Values estimated by a neural network for possibly hypothetical materials (not first-principles results):

Calculations on a RuAl(110)/ScN(001) stack with ML-r2SCAN+rVV10 with HSE06 band edges yield an electron barrier of -0.18 eV. Calculations on a Bi(0001)/Sr-terminated SrHfO3(101) stack with ML-r2SCAN+rVV10 with HSE06 band edges yield an electron barrier of 3.53 eV. With ML-r2SCAN+rVV10 with HSE06 band edges, we obtain for Rh(111) on BaWO4(001) (scheelite structure) an electron barrier of 2.36 eV. With ML-r2SCAN+rVV10 with HSE06 band edges, we obtain for a Ni(111)/LaAlO3(11−20) stack an electron barrier of 1.67 eV. With ML-r2SCAN+rVV10 with HSE06 band edges, we obtain for a Zr(0001)/Sr2TiO4(001) stack an electron barrier of -0.23 eV. With ML-r2SCAN+rVV10 with HSE06 band edges, we obtain for Au(111) on ScPO4(100) (zircon structure) an electron barrier of 2.59 eV. With ML-r2SCAN+rVV10 with HSE06 band edges, we obtain for a La(111)/LiGaO2(010) stack an electron barrier of 0.71 eV. With ML-r2SCAN+rVV10 with HSE06 band edges, we obtain for a Re(0001)/LaPO4(010) stack an electron barrier of 3.40 eV. With ML-r2SCAN+rVV10 with HSE06 band edges, we obtain for an Ag(001)/Al-terminated LiAlO2(101) stack an electron barrier of 3.25 eV. With ML-r2SCAN+rVV10 with HSE06 band edges, we obtain for a Co(0001)/LaAlO3(11−20) stack an electron barrier of 1.56 eV. Calculations on K(110) on KBr(110) (rock salt structure) with ML-r2SCAN+rVV10 with HSE06 band edges yield an electron barrier of 0.64 eV. Calculations on Sb(0001) on LiF(110) (rock salt structure) with ML-r2SCAN+rVV10 with HSE06 band edges yield an electron barrier of 6.35 eV. Calculations on a Ta(110)/TeO2(101) stack with ML-r2SCAN+rVV10 with HSE06 band edges yield an electron barrier of 1.67 eV. Calculations on a Ga(010)/LaOBr(001) stack with ML-r2SCAN+rVV10 with HSE06 band edges yield an electron barrier of 1.90 eV. With ML-r2SCAN+rVV10 with HSE06 band edges, we obtain for a Tl(0001)/ZrO2-terminated BaZrO3(001) stack an electron barrier of 1.48 eV. Calculations on a Pb(001)/MoO3(100) stack with ML-r2SCAN+rVV10 with HSE06 band edges yield an electron barrier of 0.43 eV.